Surrogate-model predictions

1. Fd-3m ZrW2(110) on Fd-3m Si(110): surrogate r2SCAN+rVV10 (remark: this method failed a lab check: work of separation) work of interfacial separation 4.7 J m-2
2. orthorhombic BaAu$_{2}$P$_{4}$(001) covered by orthorhombic AlInN$_{2}$(010) [wurtzite (10-10)]: surrogate r2SCAN+rVV10 work of interfacial separation 1.7 J m-2
3. tetragonal BaTiO$_{3}$(100) covered by hexagonal Pt$_{2}$Si$_{3}$(10$\bar{1}$0): surrogate r2SCAN+rVV10 (remark: this method failed a lab check: work of separation) work of interfacial separation 1.4 J m-2
4. tetragonal CaMoO$_{4}$(001) covered by tetragonal FeNi(100): surrogate r2SCAN+rVV10 (remark: this method failed a lab check: work of separation) work of interfacial separation 1.5 J m-2
5. P4/mmm SrNb4O6(001) on I4/mcm W2B(211): surrogate r2SCAN+rVV10 work of interfacial separation 1.8 J m-2
6. PbFCl-type CaHBr(001) covered by monoclinic InGa$_{3}$N$_{4}$(010) [wurtzite (11-20)]: surrogate r2SCAN+rVV10 work of interfacial separation 0.5 J m-2
7. cubic InP(100) covered by orthorhombic PtGe$_{2}$(010): surrogate r2SCAN+rVV10 (remark: this method failed a lab check: work of separation) work of interfacial separation 1.6 J m-2
8. Pm-3m Ni3Si(110) on I4/mmm SrGa4(101): surrogate r2SCAN+rVV10 work of interfacial separation 3.5 J m-2
9. fcc Ag(111) covered by cementite-type Cr$_{3}$C(010): surrogate r2SCAN+rVV10 work of interfacial separation 3.4 J m-2
10. P6222 TaGe2(10-11) on Fm-3m NdN(100): surrogate r2SCAN+rVV10 (remark: this method failed a lab check: work of separation) work of interfacial separation 1.9 J m-2
11. I-42d MgSiAs2(101) on I-42d CdSnAs2(100): surrogate r2SCAN+rVV10 work of interfacial separation 1.1 J m-2
12. Im-3m Na(100) on I4/m Nb4N5(001): surrogate r2SCAN+rVV10 work of interfacial separation 0.9 J m-2
13. hexagonal Zr$_{5}$Si$_{3}$(0001) covered by trigonal Ta$_{2}$C(0001): surrogate r2SCAN+rVV10 work of interfacial separation 4.5 J m-2
14. P63/mmc Mg(10-11) on Fm-3m KH(100): surrogate r2SCAN+rVV10 (remark: this method failed a lab check: work of separation) work of interfacial separation 0.4 J m-2
15. rock-salt NaI(100) covered by cubic ZrB$_{12}$(100): surrogate r2SCAN+rVV10 (remark: this method failed a lab check: work of separation) work of interfacial separation 0.4 J m-2
16. cubic InP(110) covered by cubic AlAs(100): surrogate r2SCAN+rVV10 work of interfacial separation 1.2 J m-2